## Ag2SiF6 (silver fluorosilicate) (P42/mnm, tetragonal)
ML-r2SCAN shifted to the HSE06 gap results
ideal solar conversion efficiency of a 0.5 micron thick PV cell without phonon-assisted absorption: 0 %

## Sr2Mg2P2O (I4/mmm, tetragonal)
ML-r²SCAN results
polaron binding energy for holes: 62 meV

## CuAuIn2 (I4/mcm, tetragonal)
ML-r²SCAN results
longitudinal acoustic velocity: 3.3 km s⁻¹

## Sc4SbAs3 (P-43m)
ML-r2SCAN+rVV10 results
transverse sound velocity: 3.2 km s⁻¹